Estimates from a network trained on simulations for known or invented materials (not first-principles results):

According to ML-r2SCAN+rVV10, a Fe3Mn(110) slab (Pm-3m, no. 221) has a surface energy γ of 2.70 J m-2.
According to ML-r2SCAN+rVV10, the (21-31) surface of Pt2InBi (P-6m2) has a surface energy γ of 1.22 J m-2.